Provenance: each value below was estimated by a machine-learned model emulating the named method, and none was calculated or measured. Some random noise has been added.

The ML-predicted DFT (r2SCAN) prediction for the relaxed work of separation (impurity left on the energetically preferred surface) of bixbyite-type Sc2O3(110) coated with NiAl(110), with carbon at 10.3 atoms per nm² at the boundary (remark: not checked against measurements) is about 1.8 J/m^2.
Q: What is the ML-predicted hybrid DFT (HSE06) cluster binding energy (isolated neutral vacancy and dopants minus the neutral cluster) for the In2PV complex in diamond-cubic Ge (Fd-3m)? A: 3.31 eV.
Within the ML-predicted r2SCAN+rVV10 approximation, the relaxed work of adhesion for the interface between Nb(110) and C49-type HfSi2(111) containing fluorine impurities at 3.5e14 cm⁻² (remark: this method has passed no lab check, and failed one on pairs that react) takes the value 2.7 J/m^2.
For the silver–hydrogen complex (Ag_i–H_i) in zinc-blende Si0.5Ge0.5 (ordered alloy), the binding energy (positive if they attract) (between neutral defects) expected from ML-predicted hybrid DFT (HSE06) is about 1.24 eV.
ML-predicted DFT (r2SCAN) puts the relaxed separation work for Pt(001) bonded to scheelite-type SrMoO4(112) with chlorine at 8.4 atoms per nm² in between (remark: not checked against measurements) at 0.20 J/m^2.
With exchange and correlation described by ML-predicted hybrid DFT (HSE06), the binding energy (positive if they attract) (between neutral defects) for a complex of platinum in an interstitial position and a phosphorus atom occupying a germanium lattice site (Pt_i–P_Ge) in zinc blende SiGe (F-43m, chemically ordered alloy) is about 0.9 eV.
System: one tantalum atom in an interstitial position located at the Si(100)/a-Al2Ti2O7 boundary (remark: an idealized interface; a learned potential made the glass); functional: ML-predicted DFT (r2SCAN); interface segregation energy: about -0.08 eV.
Applied to the O–Se complex (Oᵢ–Se_{O}) in orthorhombic disilicon dinitride oxide (Si₂N₂O) (Cmc2₁), ML-predicted hybrid DFT (HSE06) gives the binding energy (positive if they attract) (between neutral defects) as -0.1 eV.
For a system consisting of Zn-site vanadium neighboring Zn-site Cd in zinc oxide (ZnO), the ML-predicted hybrid DFT (HSE06) complex binding energy (neutral defects, > 0 is attractive) is 1.2 eV.
